A fitted model's guesses (not first-principles results):

## CdCu2GeTe2Se2 in Fmm2, no. 42, Sb_Te, defect formation energy minimized over growth conditions
ML-r²SCAN+rVV10 with HSE06 band edges results
remark: further charges may be stable
formation energy (charge -1, Fermi level at VBM): 1.3 eV

## AlGaLi2Te4 in I-4, no. 82, Si_Ga, defect formation energy minimized over growth conditions
ML-r²SCAN+rVV10 with HSE06 band edges results
remark: further charges may be stable
formation energy (charge -1, Fermi level at VBM): 3.1 eV

## CdMg2SeS2 in Cmc21, no. 36, Se_S, defect formation energy minimized over growth conditions
ML-r²SCAN with HSE06 band edges results
remark: further charges may be stable
formation energy (charge -1, Fermi level at VBM): 4.4 eV

## valentinite (Sb2O3), Cl_O, defect formation energy minimized over growth conditions
ML-r²SCAN with HSE06 band edges results
remark: further charges may be stable
formation energy (charge -1, Fermi level at VBM): 4.4 eV

## ZrPO3F in P21/c, no. 14, H_i, defect formation energy minimized over growth conditions
ML-r²SCAN+rVV10 with HSE06 band edges results
remark: further charges may be stable
formation energy (charge -1, Fermi level at VBM): 5.0 eV

## Na4GeO4 in P-1, no. 2, H_i, defect formation energy minimized over growth conditions
ML-r²SCAN with HSE06 band edges results
remark: further charges may be stable
formation energy (charge -1, Fermi level at VBM): 5.5 eV

## GeP in C2/m, no. 12, Si_P, defect formation energy minimized over growth conditions
ML-r²SCAN+rVV10 with HSE06 band edges results
remark: further charges may be stable
formation energy (charge -1, Fermi level at VBM): 1.6 eV

## Ni2CdZnS4 in I-42m, Zn vacancy, in the growth that favours it most
ML-r²SCAN with HSE06 band edges results
remark: further charges may be stable
formation energy (charge -1, Fermi level at VBM): 2.1 eV

## Mg2SiO4 in Imma, no. 74, Al_Si, defect formation energy minimized over growth conditions
ML-r²SCAN with HSE06 band edges results
remark: further charges may be stable
formation energy (charge -1, Fermi level at VBM): 3.0 eV

## Ga2GeO4F2 in Pnma, no. 62, Si_F, defect formation energy minimized over growth conditions
ML-r²SCAN with HSE06 band edges results
remark: further charges may be stable
formation energy (charge -1, Fermi level at VBM): 9.8 eV

## MgAs4 in P41212, C on As's site, in the growth that favours it most
ML-r²SCAN with HSE06 band edges results
remark: further charges may be stable
formation energy (charge -1, Fermi level at VBM): 3.5 eV

## Bi2Te4O11 in P21/c, no. 14, Va_O, defect formation energy minimized over growth conditions
ML-r²SCAN with HSE06 band edges results
remark: further charges may be stable
formation energy (charge -1, Fermi level at VBM): 4.3 eV

## CdGeP2 in I-42d, no. 122, P_Ge, defect formation energy minimized over growth conditions
ML-r²SCAN with HSE06 band edges results
remark: further charges may be stable
formation energy (charge -1, Fermi level at VBM): 3.0 eV

## Au7RhPd7SnS16 in Cmm2, no. 35, F_S, defect formation energy minimized over growth conditions
ML-r²SCAN+rVV10 with HSE06 band edges results
remark: further charges may be stable
formation energy (charge -1, Fermi level at VBM): 2.4 eV

## ZnHgSe2 in Pna21, no. 33, F_Se, defect formation energy minimized over growth conditions
ML-r²SCAN+rVV10 with HSE06 band edges results
remark: further charges may be stable
formation energy (charge -1, Fermi level at VBM): 2.2 eV

## TaCu2AgTe2S2 in Cmm2, no. 35, Va_Ag, defect formation energy minimized over growth conditions
ML-r²SCAN with HSE06 band edges results
remark: further charges may be stable
formation energy (charge -1, Fermi level at VBM): 1.0 eV